ML estimates:

Calculations on CaSb2Sc (R-3m) with ML-r2SCAN+rVV10 yield a plasma frequency of 3.6 eV. With ML-HSE06 hybrid DFT, we obtain for FMg3N3Nb (R3m) an estimated band gap of 0.0 eV. Calculations on Cr(110) in contact with HfSiO4(100) with ML-r2SCAN+rVV10 (remark: this method failed a lab check) yield an ideal work of separation (W_sep) of 1.5 J m⁻². With ML-r2SCAN meta-GGA, we obtain for the (10-12) surface of LaMnSi (P63/mmc) a vacuum work function of 3.2 eV. With ML-r2SCAN+rVV10 with HSE06 band edges, we obtain for Al3Sc(111) on SnO(001) (litharge structure) an E_c − E_F at the interface of -0.3 eV. With ML-r2SCAN meta-GGA, we obtain for MnMoO6S (P2_1/c) a formation energy from the elements of -1.8 eV/atom. Calculations on the Ti2CCl2–monolayer PtS2 interface with ML-r2SCAN+rVV10 with HSE06 band edges (remark: this method failed a lab check) yield an E_c − E_F at the interface of 0.5 eV. Calculations on a neutral vacant O site in Cr3Fe2O12 (P2_1/c) (in the oxygen-rich limit) with ML-r2SCAN meta-GGA yield a formation energy E_f of 2.4 eV.